{"formula": "CuSiNi7Ge7O24", "sg": "C2", "case": "vacancy-mediated Ni self-diffusion, ion charge: 2, path: the easiest", "xc": "ML-r2SCAN on a learned potential's paths", "Em [eV]": 1.47}
{"formula": "K2AuSb", "sg": "Cmcm", "case": "K migration by the vacancy mechanism, charge: 1, path: the easiest", "xc": "ML-HSE06 on a learned potential's paths", "Em [eV]": 0.21}
{"formula": "V3Ni", "sg": "Pm-3n", "case": "vanadium hopping between interstitial positions, path: the easiest", "xc": "ML-r2SCAN on a learned potential's paths", "Em [eV]": 0.09}
{"formula": "Mg3LaN3", "sg": "P6_3/mmc", "case": "vacancy-mediated Mg self-diffusion, ion charge: 2, path: the easiest", "xc": "ML-r2SCAN on a learned potential's paths", "Em [eV]": 1.07}
{"formula": "Zn4SeTe3", "sg": "Fdd2", "case": "Zn migration by the vacancy mechanism, charge: 2, path: the easiest", "xc": "ML-r2SCAN on a learned potential's paths", "Em [eV]": 1.11}
{"formula": "SrRh4B4", "sg": "P42/nmc", "case": "B migration by the interstitial mechanism, path: the easiest", "xc": "ML-r2SCAN on a learned potential's paths", "Em [eV]": 0.78}
{"formula": "La3CuSiSe7", "sg": "P6_3", "case": "vacancy-mediated Cu self-diffusion, ion charge: 1, path: the easiest", "xc": "ML-r2SCAN+rVV10 on a learned potential's paths", "Em [eV]": 0.55}
{"formula": "SrMgSn6", "sg": "Amm2", "case": "Sn migration by the vacancy mechanism, path: the easiest", "xc": "ML-r2SCAN on a learned potential's paths", "Em [eV]": 0.25}
{"formula": "Be3HgTe2S2", "sg": "P-43m", "case": "Be migration by the vacancy mechanism, charge: 2, path: the easiest", "xc": "ML-r2SCAN+rVV10 on a learned potential's paths", "Em [eV]": 1.25}
{"formula": "Ra2YO3Cl", "sg": "P-1", "case": "Ra hopping between interstitial positions, ion charge: 2, path: the easiest", "xc": "ML-r2SCAN+rVV10 on a learned potential's paths", "Em [eV]": 0.55}
{"formula": "Zn10Cu5Bi4Sb2", "sg": "Cmmm", "case": "vacancy-mediated Zn self-diffusion, path: the easiest", "xc": "ML-r2SCAN on a learned potential's paths", "Em [eV]": 0.48}
{"formula": "Ca2Sn", "sg": "Cmce", "case": "vacancy-mediated Ca self-diffusion, ion charge: 2, path: the easiest", "xc": "ML-HSE06 on a learned potential's paths", "Em [eV]": 0.45}